{"compound": "Rb₂KMg₂H₇", "space_group": "I4/mmm, No. 139", "method": "ML-r2SCAN meta-GGA", "hole mass [m_e]": 1.42}
{"compound": "Mg₅BeS₆", "space_group": "C2/m, No. 12", "method": "ML-DD-r2SCANH with spin-orbit coupling", "predicted band gap [eV]": 4.45}
{"compound": "AlN(10-10) contacted by YSn₃", "method": "ML-r2SCAN meta-GGA", "interface energy [J/m²]": 1.21}
{"compound": "a-InSnSbTe (atomic ratio In:Sn:Sb:Te = 18:9:11:62)", "method": "ML-r2SCAN with HSE06's shift", "remark": "a learned potential made the glass; this method failed a lab check", "predicted Tauc gap [eV]": 0.58}